Estimates for ideal, clean interfaces

ML-estimated r2SCAN+rVV10 run on Fm-3m NdTe(100) on Fm-3m Rb2PtCl6(100) (remark: this method failed a lab check: work of separation) finished: work of separation W_sep = 0.4 J m-2
ML-estimated r2SCAN+rVV10 run on Cu15Si4(100)/Ta5B6(010) interface finished: work of separation W_sep = 4.4 J m-2
ML-estimated r2SCAN+rVV10 run on Fm-3m Ni(111) on I4/mcm CuAl2(101) finished: work of separation W_sep = 3.6 J m-2
ML-estimated r2SCAN+rVV10 run on TiN(100)/Cu2ZnGeS4(110) interface (remark: this method failed a lab check: work of separation) finished: work of separation W_sep = 0.8 J m-2
ML-estimated r2SCAN+rVV10 run on FePt(101)/Sb2Se3(100) interface (remark: this method failed a lab check: work of separation) finished: work of separation W_sep = 1.7 J m-2
ML-estimated r2SCAN+rVV10 run on ThTe(110)/hexagonal YSi2(10-11) interface finished: work of separation W_sep = 1.7 J m-2
ML-estimated r2SCAN+rVV10 run on CaCN2(11-20)/AlInAs2(112) [zincblende (110)] interface finished: work of separation W_sep = 1 J m-2
ML-estimated r2SCAN+rVV10 run on Sr(0001)/CsBr(110) interface (remark: this method failed a lab check: work of separation) finished: work of separation W_sep = 0.3 J m-2